| compound | symmetry | case | theory | vacuum work function [eV] |
|---|---|---|---|---|
| (24-1) monoclinic Rh2Pt2In surface | C2/c | - | ML-r²SCAN | 5.01 |
| (0001) rhombohedral VRe2Co9 surface | R3m | - | ML-r²SCAN | 5.03 |
| (101) tetragonal V2NMnSi surface | P-42c | - | ML-r²SCAN | 4.02 |
| (112) orthorhombic HfVN surface | Pnma | - | ML-r²SCAN | 3.77 |
| FeCo2Pt2 | Cmmm | (010) surface | ML-r²SCAN | 5.05 |
| CaMg2Al | Cmcm | (130) surface | ML-r²SCAN | 3.45 |
| (001) tetragonal ZrMnSb2 surface | I4/mmm | - | ML-r2SCAN+rVV10 | 4.77 |
| (0001) trigonal LiV2S6 surface | P-31m | - | ML-r2SCAN+D4 | 6.07 |